{"formula": "Ag3TaSe4", "sg": "P-43m", "xc": "ML-r²SCAN+rVV10 and r²SCAN", "hole Frohlich coupling": 0.259}
{"formula": "trigonal BaAg2Se2", "sg": "No. 164", "xc": "ML-r2SCAN", "hole Frohlich coupling": 1.38}
{"formula": "monoclinic BiPO4 (bismuth phosphate)", "sg": "No. 14", "xc": "ML-r2SCAN", "hole Frohlich coupling": 5.6}
{"formula": "tetragonal Na2SbO(OH)5", "sg": "No. 122", "xc": "ML-r2SCAN", "hole Frohlich coupling": 13.7}
{"formula": "rhombohedral Zn3SnTe3Pb4S5", "sg": "No. 166", "xc": "ML-r2SCAN", "hole Frohlich coupling": 1.18}
{"formula": "orthorhombic RbNb3O8", "sg": "No. 63", "xc": "ML-r2SCAN", "hole Frohlich coupling": 7.1}
{"formula": "rhombohedral Ba4PtS6", "sg": "No. 167", "xc": "ML-r2SCAN", "hole Frohlich coupling": 2.87}
{"formula": "BaAl2Se4", "sg": "Cccm", "xc": "ML-r²SCAN+rVV10 and r²SCAN", "hole Frohlich coupling": 2.16}
{"formula": "orthorhombic KTa3O8", "sg": "No. 63", "xc": "ML-r2SCAN", "hole Frohlich coupling": 6.5}
{"formula": "hexagonal BaMg(BO3)F", "sg": "No. 174", "xc": "ML-r2SCAN", "hole Frohlich coupling": 8.5}
{"formula": "Y3Al3Si6As4Se15", "sg": "R3m", "xc": "ML-r²SCAN+rVV10 and r²SCAN", "hole Frohlich coupling": 1.03}
{"formula": "Tl3Te3AsSe4S6", "sg": "P-1", "xc": "ML-r²SCAN+rVV10 and r²SCAN", "hole Frohlich coupling": 1.81}
{"formula": "triclinic MgHg3As16", "sg": "No. 2", "xc": "ML-r2SCAN", "hole Frohlich coupling": 0.292}
{"formula": "orthorhombic Tm2InP3", "sg": "No. 44", "xc": "ML-r2SCAN", "hole Frohlich coupling": 0.55}
{"formula": "cubic SrY2O4 (strontium yttrium oxide)", "sg": "No. 227", "xc": "ML-r2SCAN", "hole Frohlich coupling": 4.4}
{"formula": "Sn2Te4O9F2", "sg": "C2/m", "xc": "ML-r2SCAN", "hole Frohlich coupling": 5.6}
{"formula": "monoclinic Ba7Al9Si15TeN21O18", "sg": "No. 5", "xc": "ML-r2SCAN", "hole Frohlich coupling": 6.6}
{"formula": "Sr6As2PN", "sg": "P-1", "xc": "ML-r²SCAN+rVV10 and r²SCAN", "hole Frohlich coupling": 2.21}
{"formula": "triclinic Cs2PbGe", "sg": "No. 2", "xc": "ML-r2SCAN", "hole Frohlich coupling": 2.16}
{"formula": "tetragonal PbY2PtO5", "sg": "No. 127", "xc": "ML-r2SCAN", "hole Frohlich coupling": 3.4}
{"formula": "tetragonal MnZn2SnGeAs8", "sg": "No. 82", "xc": "ML-r2SCAN", "hole Frohlich coupling": 0.211}
{"formula": "monoclinic BiAuO2", "sg": "No. 11", "xc": "ML-r2SCAN", "hole Frohlich coupling": 2.37}
{"formula": "trigonal Fr3LaN2", "sg": "No. 164", "xc": "ML-r2SCAN", "hole Frohlich coupling": 2.63}
{"formula": "Sr2CaP2", "sg": "Cmc21", "xc": "ML-r²SCAN+rVV10 and r²SCAN", "hole Frohlich coupling": 2.00}